Machine-learning estimates, not calculations

estimated r2SCAN predicts that mobile interstitial F carrying total charge -1 in TiO2 (rutile) has a rate-limiting migration barrier of 0.6 eV.

ML-estimated r2SCAN gives interstitial Ta carrying total charge +5 in zinc-blende ZnTe a diffusion barrier of 1.83 eV.